Estimates, from a fitted model

# ML-estimated bandgap [electronvolts]; ML-estimated thermal conductivity [W/(m K)]; ML-estimated Debye temperature θ_D [kelvin]
BaCu2SnO4 1.91, 2.42, 300
Mg<sub>4</sub>FeTe<sub>2</sub>O<sub>9</sub> 2.99, 2.00, 443
Ge<sub>0.18</sub>O<sub>2</sub>Ti<sub>0.82</sub> 3.12, 3.86, 677
CsPbFCl2 3.39, 0.51, 153
SnNO<sub>2</sub>Cl 3.51, 1.67, 191
SrPd(IO<sub>3</sub>)<sub>4</sub> 1.91, 1.31, 229
Ba<sub>6</sub>Ga<sub>2</sub>GeSe<sub>11</sub> 2.11, 0.69, 198
Na<sub>0.9</sub>FeAs<sub>0.96</sub>Si<sub>0.04</sub> 0.40, 4.57, 280
Li<sub>2</sub>La<sub>2</sub>Ti<sub>3</sub>O<sub>10</sub> 3.56, 2.08, 534
Sc0.19In1.81Se3 1.69, 1.04, 188
AgMg(SeO<sub>4</sub>)<sub>2</sub> 2.59, 2.52, 331
Cs<sub>2</sub>LiSc<sub>0.97</sub>Eu<sub>0.03</sub>Cl<sub>6</sub> 5.66, 0.88, 215
Na<sub>2</sub>Nb<sub>4</sub>Se<sub>3.8</sub>C<sub>0.2</sub>O<sub>19</sub> 3.56, 1.52, 359
CsAsSeO<sub>2</sub> 2.53, 1.14, 158
Hg<sub>0.2</sub>Cd<sub>0.8</sub>S 1.84, 2.47, 201
Na<sub>2</sub>CdSiSe<sub>4</sub> 2.72, 0.76, 201
ZnCrPdSe4 0.69, 2.00, 229
K<sub>2</sub>GeCl<sub>6</sub> 3.95, 1.02, 190
AgZn2GaTe4 1.46, 2.23, 204
Zn<sub>3</sub>NiO<sub>4</sub> 3.44, 8.0, 503
RbTl<sub>3</sub>V<sub>2</sub>Se<sub>12</sub> 1.14, 0.499, 146
Ba<sub>2</sub>Gd<sub>12</sub>Zr<sub>3</sub>Te<sub>14</sub>O<sub>18</sub> 1.03, 4.78, 250
TePBr 1.84, 1.96, 158
Rb2Pd3S4 1.66, 1.89, 165
Rb<sub>6</sub>Ge<sub>5</sub>P<sub>6</sub>Se<sub>18</sub>S<sub>2</sub> 2.05, 0.70, 164
Fe<sub>0.58</sub>Co<sub>0.42</sub>Sb<sub>2</sub>S<sub>4</sub> 0.82, 1.25, 246
tetragonal Na<sub>2</sub>BiAlS<sub>4</sub> (I-4) 1.83, 0.94, 253
RbTaSe<sub>2</sub>O<sub>7</sub> 4.50, 1.53, 264
Zn<sub>0.68</sub>Mg<sub>0.32</sub>Ga<sub>2</sub>O<sub>4</sub> 4.64, 8.0, 552
LaMg3P3 1.12, 3.38, 398
CsLuCdS<sub>3</sub> 3.22, 1.10, 190
Bi2Hg3S6 1.63, 0.62, 155